Crystal & Functional & Remark & Work of separation [J/m²] \\
\hline
P4/nmm Bi2OS2(001) on Fm-3m Pt(100) & ML-r2SCAN+rVV10 & this method failed a lab check & 2.38 \\